Estimates, from a fitted model

For each compound: ML-estimated band gap [electron-volts]; ML-estimated shear modulus [GPa]
NaH6BrO5 5.14, 11
Li2.79Fe0.21N 1.70, 34
AlCsZnTe₃ 2.37, 10
K₂BaNa₆Ge₃S₁₁ 3.22, 13
SrK₂Sb₂O₇ 3.42, 52
Zr₀.₉₂Hf₀.₀₈Se₂ 1.09, 23
PbSeS0.4O3.6 4.17, 18
SrGeN₂ 3.36, 50